Approximate values: calculated results with some random noise added.

Q: What is the approximate hybrid DFT (HSE06) impurity energy in bulk germanium relative to bulk silicon for Bi in place of Ge or Si at the interface of Ge on Si(110) (1.59×10¹⁴ per cm²)? A: about -0.02 eV.
The approximate DFT (r2SCAN) prediction for the binding energy of the complex (As(Si)⁺ + Fᵢ⁻ -> (As(Si)-Fᵢ)⁰, energy released on pairing) of a defect pair of an arsenic-for-silicon substitution and fluorine in an interstitial position in 4H-SiC (P6₃mc, No. 186) is about 0.43 eV.
Approximate r2SCAN+rVV10 with HSE06 band edges puts the band offset CBM(WSe₂) − CBM(Cu₂WS₄) for the WSe₂/Cu₂WS₄ vdW heterojunction at 0.36 eV.
The approximate r2SCAN (Ansatz, on VASP's structure, k points: 4) functional places the bulk-to-site segregation energy for Ga for Si in plane 1 (site 1, with 2 Ge and 2 Si as neighbours) at a contact of amorphous Ti0.50(Si,Ge)0.50 on Si0.5Ge0.5, sample 13 at about -0.23 eV.
Note on Te substituting for As at the AlAs/GaAs(001) heterointerface (1.56×10¹⁴ cm⁻²): segregation energy E_seg from the GaAs interior with approximate DFT (r2SCAN) is about 0.12 eV.
